| compound | symmetry | theory | electron effective mass m* [m₀] |
|---|---|---|---|
| LiCs2PS4 | P2_1 | ML-r²SCAN+rVV10 | 1.14 |
| Mg3FrH7 | Cmc2_1 | ML-r2SCAN | 0.60 |
| Cu3MnTi2F18 | P-1 | ML-r²SCAN+U | 6.4 |
| Zr3BaO4F6 | Fm-3m | ML-r2SCAN | 3.9 |
| Mg2TeSe | R-3m | ML-r2SCAN | 0.28 |
| AuBa2F6 | Cmce | ML-r2SCAN | 13.1 |
| SnIn4S8 | R3m | ML-r2SCAN | 0.158 |
| CdMg3O4 | Pmn2_1 | ML-r²SCAN+rVV10 | 0.35 |
| Cs2TlSc3F12 | R-3m | ML-r2SCAN | 5.2 |
| RbTe2 | I-42d | ML-r²SCAN+rVV10 | 0.89 |
| CaSeO4·2H2O | C2/c | ML-r²SCAN+rVV10 | 0.60 |
| gillespite-type CrSrSi4O10 | - | ML-r²SCAN+U | 0.62 |
| PbAtBr2 | C2/m | ML-r²SCAN+rVV10 | 1.02 |
| C12H23PSe | P-1 | ML-r²SCAN+rVV10 | 3.1 |
| Li2PaVBi4O12 | P1 | ML-r2SCAN | 6.0 |
| Rb2LiRhI6 | P-3m1 | ML-r²SCAN+rVV10 | 0.91 |
| SbMnIO6 | P312 | ML-r2SCAN | 0.50 |
| MnMg2Na2Br8 | P2_1/c | ML-r²SCAN+rVV10 | 3.2 |
| Ag4Cu2RbPS6 | P6_322 | ML-r²SCAN+rVV10 | 0.36 |
| Sc3CeK3Se4O4 | C2/m | ML-r2SCAN | 26.9 |
| PdK2TeSe | P-1 | ML-r²SCAN+rVV10 | 0.67 |
| HgLaFrSe3 | Cmcm | ML-r²SCAN+rVV10 | 0.271 |
| Tl6Na2TeO7 | P6_3mc | ML-r²SCAN+rVV10 | 0.61 |
| Zr7CeSr8O24 | P-1 | ML-r2SCAN | 36 |